Y3BiSb2 (Immm) by ML-DFT (r2SCAN) => shear modulus 38.9 GPa
ZrMgS3 (Pnma), (101) face, from the bulk band edges by ML-r2SCAN+rVV10 => ionization energy 6.17 eV